* Mg2IrSi (R3m): ML-r2SCAN plasma frequency 5.66 eV
* CuBaBeGaS$_{4}$ (P222$_{1}$), (120) surface: ML-r2SCAN+rVV10 ionization potential 4.62 eV
* a-SiO$_{2}$/(Mo,In)O$_{x}$/a-HfO$_{2}$ (Mo:In = 50:50 in the interlayer): ML-r2SCAN (remark: a learned potential made the glass; this method failed a lab check; the HfO2 is largely crystalline) threshold shift -0.194 V
* Nb$_{2}$Cr$_{3}$Si$_{4}$ (P4$_{1}$2$_{1}$2), (100) surface: ML-r2SCAN work function 4.43 eV
* SrGeTeO$_{6}$ (P312), $\mathrm{Cl_{Te}}$: ML-r2SCAN with HSE06 band edges (remark: further charges may be stable) transition level above valence band (0/-1) 2.70 eV
* CuCaGaTe$_{3}$ (C222$_{1}$), (101) surface: ML-r2SCAN surface energy 0.33 J/m²
* GdZnPO (P4/nmm): ML-r2SCAN and HSE06 electronic permittivity 7.99
* Mn$_{2}$As$_{2}$Te$_{5}$ (P$\bar{3}$m1), (0001) surface: ML-rev-vdW-DF2 work function 4.83 eV